Note: every value here is a machine-learned estimate of the named method's result; none was calculated or measured. Some random noise has been added.

Here the pair binding energy (energy released on pairing) for neutral pair from neutral constituents for the V_Ga–Li_Ga center in zinc-blende gallium phosphide is given by ML-estimated HSE06 hybrid DFT as 0.6 eV.
The ML-estimated HSE06 hybrid DFT data give the binding energy (positive if they attract) (between neutral defects) for Mo on Zn's site next to Zr on Zn's site in ZnTe (F-43m) as 1.1 eV.
The ML-estimated HSE06 hybrid DFT defect-defect binding energy for the nearest-neighbour pair of an extra Cr atom on the monolayer and W on the Mo sublattice in 1L MoSe2 (remark: all defects neutral) is 1.36 eV.
The pairwise binding energy obtained with ML-estimated HSE06 hybrid DFT for 1L WSe2 with the O_Se substitutional defect sitting right next to an adsorbed Cr atom (remark: all defects neutral) is about 0.6 eV.
If ML-estimated HSE06 hybrid DFT is used for Br on Se's site next to Sb on W's site in 2H-WSe2 (P63/mmc), the resulting binding energy (positive if they attract) (between neutral defects) is 2.0 eV.
Estimated E<sub>b</sub> for neutral pair from neutral constituents (energy cost of separating the pair) for a Sr–Ag defect pair (Sr<sub>Ce</sub>–Ag<sub>i</sub>) in fluorite ceria (ML-estimated HSE06 hybrid DFT): about 3.5 eV.
For v_Sb–Co_Ga in GaSb-I, we find the ML-estimated HSE06 hybrid DFT pairing energy for neutral pair from neutral constituents (energy cost of separating the pair) to be 1.3 eV.
Estimated neutral binding energy (referenced to the two isolated neutral defects, positive if pairing is favoured) for the nearest-neighbour configuration of one Ni atom in place of a host W atom and an adsorbed B atom in 1L WSe2 (ML-estimated HSE06 hybrid DFT): about 3.03 eV.
In the ML-estimated HSE06 hybrid DFT description of the Y_Si–H_i complex in zircon-type ZrSiO4, the pair binding energy (> 0 is attractive) for neutral defects is 5.6 eV.
ML-estimated HSE06 hybrid DFT E_bind for neutral defects (isolated defects minus complex) for the complex formed by the tungsten interstitial and a carbon vacancy in 3C-silicon carbide (F-43m): 4.41 eV.
The table lists the ML-estimated HSE06 hybrid DFT E_bind for neutral defects (energy released on pairing) for the (Sc_{Zn} + Ni_{i}) complex in ZnSe as 1.07 eV.
In the ML-estimated HSE06 hybrid DFT description of a defect pair of a C atom occupying a Sr lattice site and the W interstitial (C(Sr)–Wᵢ) in tetragonal SrTiO₃ (I4/mcm), the Eb (positive means attraction) for neutral pair from neutral constituents is 5.9 eV.
The binding energy E$_{b}$ (positive means attraction) for neutral defects that ML-estimated HSE06 hybrid DFT assigns to Ta replacing Ce paired with Se replacing O (Ta$_{\mathrm{Ce}}$–Se$_{\mathrm{O}}$) in fluorite CeO$_{2}$ is 1.04 eV.
